Estimated by a model fitted to DFT

{"compound": "beta-Si3N4", "space_group": "P63/m", "system": "Ta atom occupying a Si site paired with a H interstitial", "method": "ML-estimated HSE06", "binding energy of the neutral pair [eV]": 3.05}
{"compound": "C", "space_group": "Fd-3m", "system": "nearest-neighbor pair of a Zn_C substitution and a S_C substitution", "method": "ML-HSE06", "energy lowering upon pairing, S_C(+2) + Zn_C(-1) → S_C–Zn_C(+1) [eV]": 3.83}